Estimates for ideal, clean interfaces

We ran ML-r2SCAN+rVV10 on hexagonal Cr2AlC(0001) on top of orthorhombic FeAl6(111) and found that its work of separation per unit area is 4.34 J/m2. We ran ML-r2SCAN+rVV10 on tetragonal MnIr(110) on top of cubic BeSe(110) (remark: this method failed a lab check: work of separation) and found that its work of separation per unit area is 1.68 J/m2. We ran ML-r2SCAN+rVV10 on tetragonal ZrGeO4(103) on top of orthorhombic RuAs2(010) and found that its work of separation per unit area is 0.87 J/m2. When Zr(0001) deposited on WO2(111) is calculated with ML-r2SCAN+rVV10 (remark: this method has passed no lab check, and failed one on pairs that react), the interface separation energy is 3.38 J/m2. When tetragonal Ta5Si3(211) on top of W(110) (Im-3m) is calculated with ML-r2SCAN+rVV10, the work of separation per unit area is 5.15 J/m2. We ran ML-r2SCAN+rVV10 on P63/mcm Hf5Si3(0001) on P63/mmc Cr2AlC(0001) and found that its work of separation per unit area is 4.92 J/m2. We ran ML-r2SCAN+rVV10 on hexagonal Lu(0001) on top of tetragonal Ti5Te4(110) and found that its work of separation per unit area is 1.97 J/m2. We ran ML-r2SCAN+rVV10 on P63/mmc Ru(0001) on Pm-3m LaPd3(111) and found that its work of separation per unit area is 3.33 J/m2. We ran ML-r2SCAN+rVV10 on Mo(110) deposited on Bi2O3(−101) (remark: this method failed a lab check: a work of adhesion's change between two substrates) and found that its interface separation energy is 2.06 J/m2. We ran ML-r2SCAN+rVV10 on Pm-3m RuAl(111) on C2/c Ta2O5(100) (remark: this method failed a lab check: work of separation) and found that its work of separation per unit area is 1.89 J/m2. We ran ML-r2SCAN+rVV10 on Ca(111) deposited on NaF(001) (remark: this method failed a lab check: a work of adhesion's change between two substrates) and found that its interface separation energy is 0.36 J/m2. When cubic Al(110) on top of cubic PbF2(110) is calculated with ML-r2SCAN+rVV10 (remark: this method failed a lab check: work of separation), the work of separation per unit area is 0.95 J/m2. We ran ML-r2SCAN+rVV10 on cubic TbTe(100) on top of hexagonal LaCu2(0001) and found that its work of separation per unit area is 1.43 J/m2. When orthorhombic Cu3Ge(100) on top of orthorhombic MgSiN2(100) is calculated with ML-r2SCAN+rVV10 (remark: this method failed a lab check: work of separation), the work of separation per unit area is 1.5 J/m2. We ran ML-r2SCAN+rVV10 on Ag(111) deposited on YOF(0001) (remark: this method failed a lab check: a work of adhesion's change between two substrates) and found that its interface separation energy is 0.46 J/m2. When orthorhombic AlO2H(100) on top of orthorhombic ScAlO3(001) is calculated with ML-r2SCAN+rVV10, the work of separation per unit area is 1.94 J/m2. We ran ML-r2SCAN+rVV10 on rhombohedral BaGeF6(10-10) on top of tetragonal TeO2(110) and found that its work of separation per unit area is 0.39 J/m2. We ran ML-r2SCAN+rVV10 on cubic ZnTe(110) on top of cubic SrO(100) and found that its work of separation per unit area is 0.37 J/m2. When hexagonal PtSb(10-10) on top of monoclinic NbSb2(001) is calculated with ML-r2SCAN+rVV10, the work of separation per unit area is 1.81 J/m2. We ran ML-r2SCAN+rVV10 on tetragonal TaTe4(100) on top of cubic ZrN(100) and found that its work of separation per unit area is 1.04 J/m2. When Pd(111) deposited on corundum-type Ga2O3(0001) is calculated with ML-r2SCAN+rVV10 (remark: this method failed a lab check: a work of adhesion's change between two substrates), the interface separation energy is 1.45 J/m2. We ran ML-r2SCAN+rVV10 on trigonal Er2O2Se(0001) on top of hexagonal LiNbO2(0001) and found that its work of separation per unit area is 0.89 J/m2. We ran ML-r2SCAN+rVV10 on cubic RuSi(110) on top of cubic SiGe(110) and found that its work of separation per unit area is 2.94 J/m2. We ran ML-r2SCAN+rVV10 on tetragonal Cr5B3(101) on top of cubic Rh(110) and found that its work of separation per unit area is 5.66 J/m2. When orthorhombic Ni2Si(100) on top of monoclinic Zn3Mo2O9(001) is calculated with ML-r2SCAN+rVV10 (remark: this method failed a lab check: work of separation), the work of separation per unit area is 1.54 J/m2. When tetragonal MnPt(110) on top of orthorhombic Ni2Si(001) is calculated with ML-r2SCAN+rVV10, the work of separation per unit area is 3.75 J/m2. When cubic Au(100) on top of cubic Mo3Si(100) is calculated with ML-r2SCAN+rVV10, the work of separation per unit area is 3.43 J/m2. We ran ML-r2SCAN+rVV10 on cubic Pt(110) on top of cubic HfRu(110) and found that its work of separation per unit area is 5.14 J/m2. When cubic ErSb(100) on top of orthorhombic LaInO3(001) is calculated with ML-r2SCAN+rVV10 (remark: this method failed a lab check: work of separation), the work of separation per unit area is 1.26 J/m2. We ran ML-r2SCAN+rVV10 on Pmmn Cu3Al(001) on P63/mmc Sr(10-11) and found that its work of separation per unit area is 1.88 J/m2. We ran ML-r2SCAN+rVV10 on cubic Al(111) on top of cubic SrO(100) (remark: this method failed a lab check: work of separation) and found that its work of separation per unit area is 1.04 J/m2. When Pbam Ca2SnO4(010) on R-3m NaTmS2(10-14) is calculated with ML-r2SCAN+rVV10, the work of separation per unit area is 1.1 J/m2.